Compound, Symmetry, System, Functional, Remark, Result
a-SiO₂/a-HfO₂ interface with Tc–B oxide interlayer (cation ratio 75:25), -, -, ML-DFT-r2SCAN, a learned potential made the glass; this method failed a lab check; the HfO2 is largely crystalline, threshold-voltage change (ΔV_TH) -0.219 V
TeZnSn₂As₄, I4̄, "F-for-Te substitution (F_Te), in the growth that favours it most", ML-r2SCAN+rVV10 with HSE06 band edges, further charges may be stable, energy of defect formation with the Fermi level at the gap centre 1.30 eV
gamma-Li₃BN₂, -, at 300 K, ML-DFT-r2SCAN, -, lattice thermal conductivity κ_pure of isotopically pure material 5.6 W m-1 K-1
Y₂CTe, P6₃/mmc, -, ML-DFT-r2SCAN, -, modulus of rigidity 62 GPa
amorphous 90.7SiO₂·9.3Y₂O₃, -, -, ML-DFT-HSE06, a learned potential made the glass, predicted band gap (tail states included) 6.00 eV
Li2TiSn, Fm-3m, (110) surface, an ML model of the study of adsorption in HSE06+D4 (starting from r2SCAN+rVV10's structures), -, energy of adsorption of oxygen from D4-corrected HSE06 -2.75 eV
BaMgGeO4, Pnma, at 300 K, ML-DFT-r2SCAN, -, lattice thermal conductivity κ_pure of isotopically pure material 2.32 W m-1 K-1
GaAsO3, Cm, -, ML-DFT-r2SCAN, -, hole effective mass 1.95 m0